However they are worded, all statements below give machine-learned estimates of the named method's results, not calculations or measurements. Some random noise has been added.

Within ML-HSE06, the binding energy E_b for neutral defects (energy cost of separating the pair) for Sb on O's site next to interstitial Mo in tetragonal SrTiO3 (I4/mcm) comes to about 3.4 eV.
At the ML-HSE06 level, the association energy (neutral pair from neutral constituents, positive means attraction) for Ga on Zn's site next to S on Se's site in zinc-blende ZnSe (F-43m) is 1.2 eV.
Result for the Ru-C pair (Ru_Zn–C_Zn) in wurtzite ZnO (P63mc), ML-HSE06 level, binding energy (positive if they attract) (between neutral defects): 0.41 eV.
The binding energy (positive if they attract) (between neutral defects) that ML-HSE06 assigns to a H–Sc defect pair (Hᵢ–Sc(Ga)) in zincblende gallium monoarsenide (F4̄3m) is about 0.5 eV.
Using ML-HSE06, we find that the defect-pair binding energy for the 1NN complex of the Na adatom with an extra Co atom on the monolayer in 1L-WSe2 (remark: all defects neutral) is 1.5 eV.
With exchange and correlation described by ML-HSE06, the complex binding energy (neutral defects, isolated defects minus complex) for a defect pair of a Pt-for-Ga substitution and a H-for-P substitution (PtGa–HP) in zinc-blende gallium phosphide (F-43m) is 2.0 eV.
The ML-HSE06 prediction for the E_b for neutral defects (positive means attraction) of the Ni–O complex (Ni_{i}–O_{i}) in cubic zinc selenide is 2.12 eV.
